Compound & Space group & Functional & Remark & Result \\
\hline
junction between GaP$_{0.4375}$As$_{0.5625}$ and InP$_{0.5625}$As$_{0.4375}$, pseudomorphic on InP(001) & - & ML-HSE06 + SOC & this method failed a lab check & CBM of InAs$_{0.4375}$P$_{0.5625}$ relative to GaAs$_{0.5625}$P$_{0.4375}$ -0.32 eV \\
Lu4BeO & C2/c & ML-r²SCAN & - & intraband plasma frequency 1.96 eV \\